BaRhZnSn₂ (I4̄m2) | ML-r2SCAN meta-GGA | minimum unscreened plasma frequency 3.9 eV